Estimates, from a fitted model

compound | ML-estimated Debye temperature [K]
Os2O7Cl2: 159
LaRu4Se12 (lanthanum ruthenium selenide): 290
LiSiS2: 347
AgBaAsS3: 209
Mo4.15Re0.85Ge3 (molybdenum rhenium germanide): 406
RbLiP4O7: 321
intermetallic TiNbTaNi3 (Fm-3m): 304
F4Mn: 315
intermetallic Tb3Cd2In: 207
CaNiSi3 (calcium nickel silicide): 490
TaCoSi (tantalum cobalt silicide): 477
intermetallic GdAlSn (P6_3/mmc): 286
intermetallic Zr0.1Rh0.9: 426
BiPdO (bismuth palladium oxide): 209
TbTaNb4: 213
AlCMo: 564
BaCaCl3: 215
intermetallic Pd0.12Rh0.88 (Fm-3m): 450
intermetallic LiHg2Rh: 191
GdNiGe2 (gadolinium nickel germanide): 314
intermetallic Hf0.1Zr0.9: 259
RbAs2 (rubidium arsenide) (Fd-3m): 159
intermetallic SnHg2: 101
Sr2SbO4: 420